V2MoS6 (space group Cm) was studied in ML-r2SCAN+rVV10, where its plasma frequency equals 0.61 eV.
YZn6Ag4 (space group Amm2) was studied in ML-r2SCAN, where its plasma frequency equals 4.99 eV.
tetragonal La<sub>2</sub>CoRhC (space group P4/mmm, no. 123) was studied in ML-r2SCAN, where its plasma frequency equals 3.05 eV.
hexagonal La<sub>3</sub>Ru<sub>3</sub>GeSi<sub>2</sub> (space group P-62m, no. 189) was studied in ML-r2SCAN, where its plasma frequency equals 2.73 eV.
Within ML-r2SCAN, tetragonal Sr<sub>2</sub>In<sub>5</sub>Ag<sub>3</sub>Pd<sub>4</sub> (space group P4/mmm, no. 123) is found to have a plasma frequency of 5.15 eV.
Within ML-r2SCAN, tetragonal Ca<sub>7</sub>VFe<sub>2</sub>Ni<sub>14</sub> (space group I4/mmm, no. 139) is found to have a plasma frequency of 2.21 eV.
trigonal MnCrIrO<sub>6</sub> (space group P-31c, no. 163) was studied in ML-r2SCAN+U, where its plasma frequency equals 1.38 eV.
Within ML-r2SCAN, triclinic Zr<sub>13</sub>Ti<sub>2</sub> (space group P-1, no. 2) is found to have a plasma frequency of 2.34 eV.
monoclinic BaCa<sub>3</sub>Ru (space group P2/m, no. 10) was studied in ML-r2SCAN, where its plasma frequency equals 1.95 eV.
Within ML-r2SCAN, orthorhombic WRu<sub>3</sub>Si<sub>2</sub> (space group Cmmm, no. 65) is found to have a plasma frequency of 3.90 eV.
Within ML-r2SCAN, rhombohedral La<sub>2</sub>Cu<sub>15</sub>Zn<sub>2</sub> (space group R-3m, no. 166) is found to have a plasma frequency of 3.87 eV.
rhombohedral Pd<sub>6</sub>Ag<sub>2</sub>BAs (space group R-3, no. 148) was studied in ML-r2SCAN, where its plasma frequency equals 3.53 eV.
Within ML-r2SCAN, orthorhombic La<sub>3</sub>TiSi<sub>3</sub> (space group Imm2, no. 44) is found to have a plasma frequency of 1.62 eV.
cubic Ba<sub>4</sub>In<sub>7</sub>PtC<sub>4</sub> (space group Fd-3m, no. 227) was studied in ML-r2SCAN, where its plasma frequency equals 2.10 eV.
Within ML-r2SCAN+rVV10, monoclinic InCu<sub>2</sub> (space group P2<sub>1</sub>/m, no. 11) is found to have a plasma frequency of 7.01 eV.
Within ML-r2SCAN+U, cubic AgMnO<sub>3</sub> (space group Im-3, no. 204) is found to have a plasma frequency of 2.46 eV.
Within ML-r2SCAN, cubic CaYAgSn (space group F-43m, no. 216) is found to have a plasma frequency of 3.31 eV.
cubic CaNiPt<sub>6</sub> (space group Fm-3m, no. 225) was studied in ML-r2SCAN, where its plasma energy in r2SCAN equals 4.81 eV.
CrAs (space group Pnma) was studied in ML-r2SCAN, where its plasma frequency equals 1.75 eV.
Within ML-r2SCAN, orthorhombic Ti<sub>2</sub>NbSn (space group Cmcm, no. 63) is found to have a plasma frequency of 2.76 eV.
hexagonal Cr<sub>3</sub>Pd<sub>4</sub>Ga (space group P-6m2, no. 187) was studied in ML-r2SCAN, where its plasma frequency equals 2.71 eV.
tetragonal BaIr<sub>3</sub>Ga<sub>4</sub> (space group P4/mmm, no. 123) was studied in ML-r2SCAN, where its plasma frequency equals 4.32 eV.
tetragonal CaLiAg<sub>2</sub> (space group P4/mmm, no. 123) was studied in ML-r2SCAN, where its plasma frequency equals 6.36 eV.
tetragonal Ca<sub>2</sub>Pd<sub>4</sub>Ga<sub>3</sub>Ge (space group P-4m2, no. 115) was studied in ML-r2SCAN, where its plasma frequency equals 4.73 eV.